Surrogate-model predictions

ML-r2SCAN+rVV10 predicts that trigonal Te(10-10) deposited on cubic KCl(110) has an ideal work of separation of 0.25 J m-2.
ML-r2SCAN+rVV10 gives hexagonal TiB2(10-11) deposited on cubic CdSe(111)A (remark: this method failed a lab check: work of separation) an ideal work of separation of 1.17 J m-2.
ML-r2SCAN+rVV10 gives Im-3m W(110) on I41md TaP(103) an ideal work of separation of 4.35 J m-2.
ML-r2SCAN+rVV10 gives hexagonal Ti2AlC(0001) deposited on trigonal CaMg2Bi2(0001) (remark: this method failed a lab check: work of separation) an ideal work of separation of 2.29 J m-2.
ML-r2SCAN+rVV10 gives hexagonal LaGa2(10-12) deposited on chalcopyrite-type CuPN2(101) (remark: this method failed a lab check: work of separation) an ideal work of separation of 3.27 J m-2.
ML-r2SCAN+rVV10 predicts that the interface between Zr(0001) and VN(001) (rock salt type) (remark: this method has passed no lab check, and failed one on pairs that react) has an ideal work of separation of 3.56 J m-2.
ML-r2SCAN+rVV10 predicts that hexagonal Nb3S4(11-20) deposited on tetragonal Ta2Se(001) has an ideal work of separation of 0.46 J m-2.
ML-r2SCAN+rVV10 gives tetragonal Zr3Te(100) deposited on orthorhombic PtGe(001) an ideal work of separation of 3.14 J m-2.
ML-r2SCAN+rVV10 gives trigonal Er2O2Se(0001) deposited on tetragonal ZrO2(101) an ideal work of separation of 2.32 J m-2.
ML-r2SCAN+rVV10 predicts that hexagonal WC(10-11) deposited on TaN(10-10) (P-62m) has an ideal work of separation of 4.76 J m-2.
ML-r2SCAN+rVV10 predicts that P63mc Ru7B3(10-10) on R3m GeTe(11-20) (remark: this method failed a lab check: work of separation) has an ideal work of separation of 2.38 J m-2.
ML-r2SCAN+rVV10 gives orthorhombic PtGe2(010) deposited on hexagonal BaAgP(10-12) (remark: this method failed a lab check: work of separation) an ideal work of separation of 1.45 J m-2.